Surrogate-model predictions

Compound; Theory; Remark; Work of separation [J/m²]
Pd (001) coating on Y-terminated YB₂ (0001); ML-r2SCAN+rVV10; this method has passed no lab check, and failed one on pairs that react; 4.55
Pt (001) coating on VSi-terminated V₃Si (001); ML-r2SCAN+rVV10; this method has passed no lab check, and failed one on pairs that react; 5.32
RbLaSe₂ (11-20)/InF₃ (01-12); ML-r2SCAN+rVV10; -; 1.38
cubic C (100)/Cu₃VS₄ (100); ML-r2SCAN+rVV10; -; 1.53
MoGe₂ (001)/TaAs₂ (20-1); ML-r2SCAN+rVV10; -; 2.31
Li (100)/InBi (001); ML-r2SCAN+rVV10; -; 1.23
Ru₂Si (010)/Au (110); ML-r2SCAN+rVV10; -; 2.86
Mn₂Au (110)/Mg₂PN₃ (100); ML-r2SCAN+rVV10; this method failed a lab check: work of separation; 1.18
YPt₃ (110)/Pd₂₀Te₇ (01-12); ML-r2SCAN+rVV10; -; 3.16
PrMg₂ (110)/Tm (0001); ML-r2SCAN+rVV10; -; 2.09
P42/m La2Pd2O5(100) on R-3m Sr2NBr(0001); ML-r2SCAN+rVV10; -; 0.46
TbMg (100)/NbIr₃ (110); ML-r2SCAN+rVV10; -; 4.62
Pm-3m TaIr3(111) on P6/mmm YCu5(10-10); ML-r2SCAN+rVV10; -; 3.93
WP₂ (111)/HfSe₂ (0001); ML-r2SCAN+rVV10; this method failed a lab check: work of separation; 0.43
VIr₃ (111)/YB₂ (10-11); ML-r2SCAN+rVV10; -; 4.06
I41/a SrMoO4(001) on Fm-3m HgF2(100); ML-r2SCAN+rVV10; -; 1.41
Cu₃Sn (021)/RbCaF₃ (100); ML-r2SCAN+rVV10; this method failed a lab check: work of separation; 0.5
Ag₃Sn (001)/Ti₂O (10-10); ML-r2SCAN+rVV10; -; 3.47
P4/mmm TaRu(110) on Fm-3m ScS(100); ML-r2SCAN+rVV10; -; 2.15
Fd-3m YNi2(111) on Pm-3m MgPd(111); ML-r2SCAN+rVV10; -; 2.9
Sr (10-10)/V₅Si₃ (110); ML-r2SCAN+rVV10; -; 2.14
Pd₃S (110)/Ag₃Sn (001); ML-r2SCAN+rVV10; -; 2.55
Pbca ZnSb(010) on Cmcm BaPdS2(110); ML-r2SCAN+rVV10; -; 0.41
Pm-3m VIr3(110) on F-43m TaRuSb(110); ML-r2SCAN+rVV10; this method failed a lab check: work of separation; 4.22